Rough figures, taken from calculations and perturbed at random.

Based on approximate HSE06 + spin-orbit coupling, the electron barrier from the first layer into the second for the AlGaN (Al content 50%)/GaN heterojunction, strained to Al0.5Ga0.5N (0001) is estimated at -0.83 eV.
In the case of AlAs0.4375Sb0.5625/In0.8125Al0.1875As on InP(110), the electron barrier from the first layer into the second from approximate HSE06 + spin-orbit coupling is -0.74 eV.
Applied to Zn0.3125Mg0.6875S0.625Se0.375/GaAs0.25P0.625Sb0.125 on Ge(110) (remark: this method failed a lab check: barrier for electrons), approximate HSE06 + spin-orbit coupling gives the electron barrier from the first layer into the second as 0.2 eV.
Applied to the In0.5Al0.0625Ga0.4375As0.75P0.25/InAsP (P content 62.5%) heterojunction, strained to InP (110), approximate HSE06 + spin-orbit coupling gives the electron barrier from the first layer into the second as about 0.1 eV.
For the GaAs/GaAsSb (Sb content 25%) heterojunction, strained to AlAs0.9375P0.0625 (001), the electron barrier from the first layer into the second expected from approximate HSE06 + spin-orbit coupling is about 0.01 eV.
[approximate HSE06 + spin-orbit coupling] The electron barrier from the first layer into the second for the InGaP (In content 37.5%)/GaAs heterojunction, strained to GaAs (001) is -0.2 eV.
Approximate HSE06 + spin-orbit coupling puts the electron barrier from the first layer into the second for the AlAsP (P content 43.75%)/GaAsP (P content 81.25%) heterojunction, strained to GaP (001) at about 0.2 eV.
The electron barrier from the first layer into the second for the β-(Al0.625Ga0.375)2O3/β-(Al0.125Ga0.875)2O3 heterojunction, strained to β-Al0.25Ga1.75O3 (−201), according to approximate dielectric-dependent hybrid + spin-orbit coupling, is -0.7 eV.
We report the approximate HSE06 + spin-orbit coupling electron barrier from the first layer into the second for the AlAsSb (Sb content 87.5%)/AlGaSb (Al content 12.5%) heterojunction, strained to GaSb (001) as about -0.40 eV.
What does approximate HSE06 + spin-orbit coupling give for the electron barrier from the first layer into the second of the Si0.75Ge0.21875Sn0.03125/SiGe (Ge content 53.125%) heterojunction, strained to Si0.5Ge0.5 (001)? about 0.2 eV.
As for the In0.0625Al0.6875Ga0.25As/AlGaAs (Al content 87.5%) heterojunction, strained to GaAs (001), the electron barrier from the first layer into the second with approximate HSE06 + spin-orbit coupling comes out at -0.3 eV.
The approximate HSE06 + spin-orbit coupling electron barrier from the first layer into the second for the In0.6875Al0.125Ga0.1875As/GaSb heterojunction, strained to GaSb (001) is 0.67 eV.
Here the electron barrier from the first layer into the second for the InP/In0.3125Al0.125Ga0.5625As heterojunction, strained to InP (110) is given by approximate HSE06 + spin-orbit coupling as -0.21 eV.
Q: What is the approximate HSE06 + spin-orbit coupling electron barrier from the first layer into the second for the MgSSe (Se content 43.75%)/MgSeTe (Te content 18.75%) heterojunction, strained to InP (001)? A: -0.02 eV.
Checked the approximate HSE06 + spin-orbit coupling electron barrier from the first layer into the second for the InAlP (In content 50%)/Ge heterojunction, strained to Ge (110) (remark: this method failed a lab check: barrier for electrons) and got -0.14 eV.
